These calculated values have been blurred a little, so none is exact

Compound  Symmetry  System  Functional  Remark  Result
wurtzite GaN  P63mc  C_N substitution paired with an extra, interstitial H atom  approximate HSE06  -  fixed-charge binding energy (q = 0) 1.16 eV
monoclinic HfO2  -  first-neighbour pair formed by the Si_Hf substitutional defect and one Ca atom in place of a host Hf atom  approximate HSE06  some electrons of Ca_Hf–Si_Hf(-3) may be the host's own  binding energy (positive if they attract) (Ca_Hf(-2) + Si_Hf(-1) → Ca_Hf–Si_Hf(-3)) -0.01 eV
monoclinic ZrO2  -  nearest-neighbor pair of Ge at a Zr site and C on the O site  approximate HSE06  -  neutral complex dissociation energy 1.99 eV
4H-SiC  -  interstitial H atom as a nearest neighbour of interstitial C  approximate HSE06  -  binding energy for all-neutral constituents 3.75 eV
silicon  -  substitutional Pt on the Si site immediately neighbouring the In_Si substitutional defect  approximate HSE06  -  binding energy associated with In_Si(-1) + Pt_Si(+1) → In_Si–Pt_Si(0) 1.1 eV
β-Ga2O3  -  complex of Ca on the Ga site and Zn substituting for Ga  approximate HSE06  -  binding energy of the complex formed via Ca_Ga(-1) + Zn_Ga(0) → Ca_Ga–Zn_Ga(-1) -0.15 eV
corundum (Al2O3)  -  C atom occupying an Al site next to a Mg atom occupying an Al site  approximate HSE06  -  reaction energy gain for C_Al(+2) + Mg_Al(+1) → C_Al–Mg_Al(+3) 0.52 eV
zinc-blende GaAs  F-43m  vacancy left by a missing Ga atom next to substitutional C on the As site  approximate HSE06  C_As–v_Ga can rearrange into a lower defect; v_Ga can rearrange into a lower defect  association energy for C_As(-1) + v_Ga(-1) → C_As–v_Ga(-2) -0.7 eV
wurtzite AlN  P63mc  Si_Al-Zr_Al pair  approximate HSE06  -  E_B (neutral) 0.5 eV